Surrogate-model predictions

CsCl-type YbIn (110) covered by delafossite PtCoO2 (01-12); ML-r²SCAN+rVV10; work of separation 2.53 J m⁻²
cubic YNiBi (110) covered by tetragonal PdS (110); ML-r²SCAN+rVV10; work of separation 1.89 J m⁻²
P63/mcm Y5Ge3(0001) on P63/mmc Ti3SiC2(0001); ML-r²SCAN+rVV10; work of separation 3.33 J m⁻²
cubic SrF2 (110) covered by cubic CoCr2O4 (100); ML-r²SCAN+rVV10; work of separation 1.17 J m⁻²